Neural-network predictions for known or invented materials (not calculations)

compound; space group; case; method; remark; result
NaLa2InO6; P21/c; -; ML-DFT (r2SCAN); without LO-TO splitting; highest zone-center phonon 635 cm⁻¹
(001)-oriented Zr₆N₅ surface; I4/mmm, tetragonal; -; ML-DFT (r2SCAN); -; surface energy 1.55 J/m²
Ba₂Zn₃NiGePt₃; P4̄m2, tetragonal; -; ML-DFT (r2SCAN); -; bulk modulus 84 GPa
Rh₇ReSc₃; Cmcm, orthorhombic; -; ML-DFT (r2SCAN); -; bulk modulus 202 GPa
P3₁21 aluminum phosphate (0001)/F4̄3m aluminum phosphide (110) heterojunction; -; -; ML-r²SCAN+rVV10 with HSE06 band edges; -; valence offset (film less substrate) -3.16 eV
Rb3Ta6Se8S4; R-3; -; ML-DFT (r2SCAN); -; shear modulus 24.3 GPa
Ba₂CaAl₂S₆; C2/m, monoclinic; K_Ba defect; ML-r²SCAN with HSE06 band edges; further charges may be stable; transition level above valence band (0/-1) 0.67 eV
NbHf₂C₃; P3̄m1, trigonal; -; ML-r²SCAN, from the Fermi surface; -; mean plasma frequency 4.76 eV
ZnMgTe₂; R3m, rhombohedral; interstitial magnesium diffusion, ion charge: 2, path: the easiest; ML-HSE06 on a learned potential's paths; -; migration barrier 0.58 eV
melt-quenched amorphous Se-S-Al (33 at.% S and 10 at.% Al, balance Se); -; -; ML-r²SCAN+D3; a learned potential made the glass; estimated gap without tail states 1.62 eV
melt-quenched amorphous HfAlON (30.8 at.% Hf, 8.2 at.% Al, 35.4 at.% O and 25.6 at.% N); -; -; ML-r²SCAN+rVV10; a learned potential made the glass; Young's modulus 167 GPa
Sc₂SrS₄; P1, triclinic; -; ML-hybrid DFT (HSE06); -; estimated band gap 2.39 eV